Estimates, from a fitted model

# ML-estimated volume per atom V₀ [Å³]; ML-estimated highest phonon frequency ω_max [cm⁻¹]; ML-estimated bulk modulus [gigapascals]; ML-estimated melting point [K]
barium scandium titanium oxide BaSc$_{2}$Ti$_{3}$O$_{10}$ 12.04, 840, 134, 1900
ErLu2Sn 27.0, 150, 61, 1800
Cs$_{1.5}$Rb$_{0.5}$BiCl$_{5}$O$_{15}$ 17.40, 1100, 16.4, 540
osmium oxide Os$_{2}$O$_{5}$ 11.49, 780, 209, 1600
lanthanum indium rhodium oxide LaIn$_{2}$Rh$_{0.9}$O$_{0.1}$ 22.8, 220, 79, 1400
KLiSi2H4O7 10.86, 2500, 39.0, 870
SeBr0.2I0.8 34.6, 250, 11.3, 420
Cs$_{6}$O$_{6}$Te 25.7, 610, 26.9, 970
Bi$_{2}$SiTi$_{4}$ 19.32, 420, 98, 1600
sodium zirconium oxide Na$_{2}$Zr$_{2}$O$_{5}$ 13.37, 730, 99, 1900
Cu$_{5}$F$_{2}$O$_{8}$Si$_{2}$ (P2$_{1}$/c) 10.78, 1000, 112, 1400
K2CuAs2H6O8 12.22, 2500, 27.6, 680
sodium niobium bromide NaNbBr$_{6}$ 31.0, 260, 11.9, 630
Ag$_{2}$Ge$_{2}$O$_{8}$PdSr 13.89, 800, 88, 1300
barium europium niobium oxide Ba$_{4}$EuNbO$_{8}$ 17.19, 680, 95, 2100
EuBSb 23.3, 550, 50, 1600
strontium tin chloride Sr$_{4}$Sn$_{3}$Cl$_{2}$ 31.6, 210, 35.9, 1300
gallium iron oxide Ga$_{1.98}$Fe$_{0.02}$O$_{3}$ 10.42, 760, 193, 2000
calcium palladium phosphide CaPdP 18.96, 340, 89, 1600
MnSn intermetallic 18.71, 220, 62, 1100
W$_{3}$TlAl intermetallic 17.02, 350, 176, 1900
SrFeSnF 20.6, 300, 59, 1300
Cl$_{6}$NO$_{2}$Sb 24.3, 1400, 9.4, 300
OsAs$_{1.5}$Bi$_{0.5}$ 18.43, 300, 148, 1500
HI$_{3}$O$_{10}$RbY 15.85, 1200, 34.9, 860
F$_{4}$H$_{3}$I$_{3}$O$_{3}$ 14.91, 2100, 18.6, 390
calcium dysprosium zinc oxide Ca$_{5}$Dy$_{8}$Zn$_{4}$O$_{21}$ 12.98, 660, 135, 2000
bismuth thallium oxide BiTlO$_{3}$ 15.20, 550, 92, 1200
gadolinium aluminum telluride GdAl$_{2}$Te$_{2}$ 26.7, 330, 46.6, 1400
GeMoO$_{11}$P$_{3}$ 12.83, 1200, 42.7, 1100
BaMg3SiN4 13.17, 880, 112, 1800
Na$_{2}$Ho$_{2}$B$_{2}$Te$_{0.96}$Se$_{0.04}$O$_{10}$ 11.97, 1200, 112, 1600